Machine-learning estimates for possibly hypothetical materials (not calculations).

[ML-r²SCAN+rVV10 shifted to the HSE06 gap] C7H4CuNS2 [I-4]: direct contribution to the absorption coefficient at 589 nm = 0.0 per μm
[ML-r²SCAN] Si3MgAg [Cmcm]: opaque-surface solar absorptance α_sol = 46.7 %
[ML-r²SCAN+SOC] B7H6ClOP2S [P-1]: linear-in-k valence-band spin-splitting parameter = 0.0000 eV Å
[ML-r²SCAN] Cr2PdPt [Cmmm]: color coordinate L* = 79.4
[ML-r²SCAN+rVV10] Ir(001) on MoO2(010) (tugarinovite structure) (remark: this method failed a lab check): equilibrium wetting angle θ_eq = 112 °
[ML-r²SCAN] NaLaRuH6 [F-43m], T = 300 K: lattice contribution to the thermal conductivity = 9.3 W m-1 K-1
[ML-r²SCAN] SrSi8 [I4/mmm]: bulk modulus −V(∂P/∂V) = 78 GPa
[ML-r²SCAN shifted to the HSE06 gap+SOC] K4MgU3O12 [Im-3m]: ideal PCE at 0.5 μm absorber thickness (direct transitions only) = 0.5 %